Estimates for ideal, clean interfaces

Au (111) bonded to TiAl-terminated Ti3AlC (001) by ML-predicted r2SCAN+rVV10 (remark: this method has passed no lab check, and failed one on pairs that react) → work of separation 3.02 J m⁻²
P6/mmm NbB2(0001) on P63/mmc Er(0001) by ML-predicted r2SCAN+rVV10 → work of separation 4.67 J m⁻²
hexagonal YSi2 (10-10) grown on tetragonal TaMoN (001) by ML-predicted r2SCAN+rVV10 → work of separation 1.25 J m⁻²
cubic LaMg (100) grown on rhombohedral Sr2NI (10-11) by ML-predicted r2SCAN+rVV10 (remark: this method failed a lab check: work of separation) → work of separation 0.82 J m⁻²
Im-3m Ta(110) on Fm-3m K2SiF6(110) by ML-predicted r2SCAN+rVV10 (remark: this method failed a lab check: work of separation) → work of separation 0.43 J m⁻²
P63/mmc Ti2AlC(0001) on P63/mmc MoTe2(0001) by ML-predicted r2SCAN+rVV10 (remark: this method failed a lab check: work of separation) → work of separation 2.13 J m⁻²
P42/mnm IrO2(110) on Pm-3m HoRh(100) by ML-predicted r2SCAN+rVV10 → work of separation 4.98 J m⁻²
β-Co (111) grown on orthorhombic CaCl2 (110) by ML-predicted r2SCAN+rVV10 (remark: this method failed a lab check: work of separation) → work of separation 0.56 J m⁻²
Re(0001) on B-ended VB2(0001) (aluminium diboride structure) by ML-predicted r2SCAN+rVV10 (remark: this method has passed no lab check, and failed one on pairs that react) → work of separation 4.88 J m⁻²
hexagonal ScB2 (10-11) grown on cubic YbHg (110) by ML-predicted r2SCAN+rVV10 → work of separation 2.23 J m⁻²
monoclinic Ba2Bi2O5 (100) grown on trigonal SnS2 (0001) by ML-predicted r2SCAN+rVV10 → work of separation 0.27 J m⁻²
Pnma HfSi(001) on Pm-3m YbHg(110) by ML-predicted r2SCAN+rVV10 → work of separation 2.04 J m⁻²
Im-3m W(100) on F-43m ThNiSn(110) by ML-predicted r2SCAN+rVV10 (remark: this method failed a lab check: work of separation) → work of separation 3.67 J m⁻²
Ni (111) bonded to IrO2 (100) by ML-predicted r2SCAN+rVV10 (remark: this method has passed no lab check, and failed one on pairs that react) → work of separation 3.08 J m⁻²
orthorhombic MoGe2 (100) grown on cubic KCl (100) by ML-predicted r2SCAN+rVV10 (remark: this method failed a lab check: work of separation) → work of separation 0.34 J m⁻²
Pt(111) on TiB(210) (FeB structure) by ML-predicted r2SCAN+rVV10 (remark: this method has passed no lab check, and failed one on pairs that react) → work of separation 5.37 J m⁻²